The ML-estimated bandgap of SmInY4S9 is close to 2.2 electron-volts.